formula & space group & case & functional & remark & defect formation energy at the valence band maximum (q = 0) [eV] \\
\hline
BaHgSe$_{3}$Y & Cmcm & V$_{\mathrm{Y}}$ center, in the growth that favours it most & ML-r2SCAN+rVV10 with HSE06 band edges & further charges may be stable & 2.03 \\
cubic ordered Mg$_{0.25}$Cd$_{0.75}$S & #215 & S$_\text{i}$ defect, in the growth environment that most promotes this defect & ML-r2SCAN+rVV10 with HSE06 band edges & further charges may be stable & 1.56 \\
monoclinic ZnAl$_3$SiN$_5$ & #8 & N$_\text{Al}$ defect, in the growth environment that most promotes this defect & ML-r2SCAN with HSE06 band edges & further charges may be stable & 8.72 \\
orthorhombic SbO(PO$_4$) & #19 & Nb$_\text{Sb}$ defect, in the growth environment that most promotes this defect & ML-r2SCAN with HSE06 band edges & further charges may be stable & 0.90 \\